Approximate values: calculated results with some random noise added.

Checked the approximate r2SCAN CBO (GaAs relative to Ge) for the interface of GaAs on Ge(001) and got -0.2 eV.
The table lists the approximate r2SCAN+rVV10 with HSE06 band edges CBO (NiO relative to BaCu2O2) for BaCu2O2(001) (I41/amd) covered by NiO(100) (Fm-3m) as about 2.07 eV.
The approximate r2SCAN+rVV10 functional places the unrelaxed work of separation W_sep for monolayer PtTe2 on Nb2CS2 at 0.57 J/m^2.
For the electron Schottky barrier for the MgAu(111) (Pm-3m)/Pr2O2S(0001) (P-3m1) interface (remark: this method failed a lab check: a barrier's change between two metals on one substrate; 4f levels left out), the approximate r2SCAN+rVV10 with HSE06 band edges value is about 1.31 eV.
Entry for In migration by the interstitial mechanism in Si2N2O (Cmc21, orthorhombic, charge +1): approximate HSE06 E_mig along [0 0 1] = about 0.83 eV.
Note that the approximate HSE06 (3+/2+) defect level above the top of the valence band for a lithium–nitrogen defect pair (Li_Ga–N_O) in monoclinic gallium oxide is about 2.1 eV.
The table lists the approximate HSE06 metastable (3+/2+) defect level above the top of the valence band for N on O's site next to a vacancy of O in bixbyite In2O3 (Ia-3) as 0.57 eV.
Next is interfacial N-site Se in the AlN/GaN(0001) heterostructure (2.85 x 10^14 cm^-2), where approximate HSE06 puts the interfacial segregation energy relative to bulk AlN at about -0.72 eV.
Modelling Se migration by the vacancy mechanism in GaAs (F-43m, zinc-blende, on As's site, paired with a vacancy of As, charge +2) (remark: The guest and the vacancy have formal charges of one sign, so they may repel, and be kept together only by the definition) with approximate r2SCAN, one finds that the maximum saddle-point energy of jumps in which the solute moves is about 2.1 eV.
If you need the (0/−) defect level above the top of the valence band for a calcium–magnesium defect pair (Ca_Ga–Mg_Ga) in hexagonal gallium nitride, approximate HSE06 gives 0.2 eV.
For B_i diffusion in diamond-cubic silicon (Fd-3m, #227, 1- charge state), the E_mig for 3D diffusion expected from approximate r2SCAN is 0.85 eV.
